Task: estimate the ML-r²SCAN result for NiHf₄(PO₄)₆ (No. 148).
Answer: frequency of the uppermost LO branch as q → 0 1281 1/cm

Q: What does ML-r²SCAN give for FeRh₆Ag (No. 123)?
A: The relative change in magnetic moment per unit volumetric strain, (dM/M)/(dV/V) is 0.78.

Q: What does ML-r2SCAN+rVV10 and r2SCAN give for Rb3Dy3SiGe2S12 (P212121)?
A: The largest shear piezoelectric strain coefficient is 7.3 pC/N.

Q: What does ML-r²SCAN give for SrMo9Al4 (I4/mcm)?
A: The maximum Drude plasma frequency is 3.05 eV.